ML-r²SCAN predicts that NbZnSi [P63/mmc] has a phonon-limited resistivity at 300 K of 26.2 μΩ cm.

ML-PBEsol gives Sc6PdIn5 [Cmmm] a phonon-limited resistivity at 300 K of 48 μΩ cm.